an ML model of the study of adsorption in HSE06+D4 (starting from r2SCAN's structures) predicts that the (101) surface of ZrSc3Nb8 [I41md] has a HSE06-D4 adsorption energy of CO of -3.73 eV.

an ML model of the study of adsorption in HSE06 (starting from r2SCAN's structures) gives the BaAg4In6 (0001) surface [P-6m2] a CO adsorption energy (HSE06) of -0.36 eV.